# Neural-network predictions for possibly hypothetical materials (not simulated directly)

We ran ML-r2SCAN on the PbTa/HfO2 interface (remark: a learned potential made the glass; this method failed a lab check) and found that its gate electrode EWF is 4.23 eV.